TiMn2Pt [P4/mmm], Mn–Ti antisite pair, charge: 0 | ML-DFT-r2SCAN | formation energy of a close antisite pair 0.5 eV
Hf3Pt4 [I4/mmm], Pt and Hf on each other's sites, charge: 0 | ML-DFT-r2SCAN | formation energy of a close antisite pair 3.0 eV
Cu3S3Te4Se2 [C2], Cu–S antisite pair, charge: 0 | ML-r2SCAN+rVV10 | formation energy of a close antisite pair 1.2 eV
Sr5CaAg2 [Immm], Ag and Sr on each other's sites, charge: 0 | ML-DFT-r2SCAN | formation energy of a close antisite pair 1.4 eV